Machine-learning estimates, not calculations

According to ML-estimated r2SCAN+rVV10, tetragonal WSi<sub>2</sub>(001) deposited on α-Ga(001) has a work of separation of 1.92 J m⁻². According to ML-estimated r2SCAN+rVV10, an Au(001)/fluorite-type CaF<sub>2</sub>(110) stack (remark: this method failed a lab check: a work of adhesion's change between two substrates) has a work of separation of 0.53 J m⁻². According to ML-estimated r2SCAN+rVV10, rhombohedral SrSn<sub>2</sub>As<sub>2</sub>(0001) deposited on rhombohedral YI<sub>3</sub>(0001) (remark: this method failed a lab check: work of separation) has a work of separation of 0.27 J m⁻². According to ML-estimated r2SCAN+rVV10, orthorhombic TiGe<sub>2</sub>(001) deposited on tetragonal Ti<sub>3</sub>Ge(110) has a work of separation of 3.15 J m⁻². According to ML-estimated r2SCAN+rVV10, cubic GaAs(111)A deposited on rhombohedral KErTe<sub>2</sub>(0001) has a work of separation of 0.27 J m⁻². According to ML-estimated r2SCAN+rVV10, tetragonal Sn(101) deposited on hexagonal Hf(10-11) has a work of separation of 3.1 J m⁻². At the ML-estimated r2SCAN+rVV10 level, orthorhombic SrZrO<sub>3</sub>(001) deposited on monoclinic XeF<sub>4</sub>(10-2) shows a work of separation of 2.81 J m⁻². At the ML-estimated r2SCAN+rVV10 level, cubic Ca(110) deposited on cubic LaH<sub>2</sub>(111) shows a work of separation of 0.81 J m⁻².